Surrogate-model predictions

TiRe(100)/CoGa(110) interface by ML-r2SCAN+rVV10 → work of separation 4.33 J/m²
BaNb7O9(001)/WC(10-10) interface by ML-r2SCAN+rVV10 → work of separation 2.93 J/m²